Within ML-r2SCAN+rVV10, a neutral Se vacancy in Ag2HgSiTe2Se2 in C2 (Se-rich) is found to have a formation energy of 1.65 eV.